| Compound | Space group | System | Theory | Vacuum work function [eV] |
|---|---|---|---|---|
| TlFeUSe3 | Cmcm, No. 63 | (110)-oriented surface | ML-r2SCAN+rVV10 | 4.1 |
| ZrPt5Mn | P4/mmm | (111) surface | ML-r²SCAN | 4.7 |
| YScIn4 | F-43m, No. 216 | (100)-oriented surface | ML-r²SCAN | 3.7 |
| Sc5In5Pd3Ru | P-3m1 | (01-11) surface | ML-r²SCAN | 3.8 |